Estimates, from a fitted model

compound | ML-estimated Debye temperature [K]
DyTb is 170
TaAlB is 510
Tm3Bi2Ni6 (Im-3m) is 230
V₂Ni₀.₃₃Fe₀.₆₇ is 470
CoCu₂ (I4/mmm) is 370
MgRh₃ is 370
HfGa₀.₆₈Cu₁.₃₂ is 330
GdCuTl is 210